Rough figures, taken from calculations and perturbed at random

According to approximate DFT-HSE06, a complex of a Si-on-C antisite defect and a Ti dopant on a Si site (SiC–TiSi) in 4H-SiC has a trap level E_t − E_v (3+/+) of 0.14 eV.